These calculated values have been blurred a little, so none is exact

With approximate r2SCAN, we obtain for interstitial Si diffusion in ordered crystalline InGaZnO₄ (charge state +4) (remark: In r2SCAN a form with the displaced host atom further from the guest, or the host further rearranged, lies up to 0.4 eV below the lowest compact form) a [0 1 0] migration barrier of 1.43 eV.
Calculations on Si migration by the vacancy mechanism in Ti (P63/mmc) (hcp, on Ti's site, paired with a vacancy of Ti) with approximate r2SCAN yield a migration energy in the (0 0 1) plane of 1.29 eV.